Machine-learning estimates, not calculations

formula, method, remark, work of separation W_sep [J m-2]
R-3m Bi2Te2S(0001) on Pnma CuSbS2(100), ML-predicted r2SCAN+rVV10, -, 0.28
Sr3SnO(110) on top of BaSnO3(110), ML-predicted r2SCAN+rVV10, this method failed a lab check: work of separation, 1.5
AuSn(10-11) on top of Pt(110), ML-predicted r2SCAN+rVV10, -, 3.2
TiTc(100) on top of TiO2(100) (P4_2/mnm), ML-predicted r2SCAN+rVV10, this method failed a lab check: work of separation, 2.41
TaB2(0001) on top of SnTe(111), ML-predicted r2SCAN+rVV10, this method failed a lab check: work of separation, 2.49
ZrRh3(100) on top of PaAs2(001), ML-predicted r2SCAN+rVV10, -, 4.48
Pd(100) on top of orthorhombic SrZrO3(101), ML-predicted r2SCAN+rVV10, this method failed a lab check: work of separation, 1.54
VB2(10-11) on top of VB(001), ML-predicted r2SCAN+rVV10, -, 7.03